Ba12Ca18Mn3Ru2O40 (P212121) was studied in ML-DFT (r2SCAN), where its bulk modulus equals 100 GPa.
Within ML-r2SCAN+rVV10, La3CoBi (I4/mcm) is found to have a bulk modulus of 49.1 GPa.
Within ML-DFT (r2SCAN), Ca2Pd3CuNi4 intermetallic (P-4m2, No. 115) is found to have a bulk modulus of 114 GPa.
Within ML-DFT (r2SCAN), BaLaCuS3 (Cmcm) is found to have a bulk modulus of 50.0 GPa.